# Surrogate-model predictions (not calculations)

crystal  symmetry  functional  result
Y12Ge5S28  P1  ML-r²SCAN shifted to the HSE06 gap  zero-frequency electronic refractive index 2.57
Ti₄Fr₂O₉  C2/m  ML-r2SCAN  Frohlich constant for electrons 6.5
RhPd₁₆Ca₂  R3m  ML-r2SCAN  modulus of elasticity in tension 131 GPa
C₁₂H₁₅BrN₂O₂Ba  P1̄  ML-r²SCAN+rVV10 shifted to the HSE06 gap  zero-frequency electronic refractive index 1.74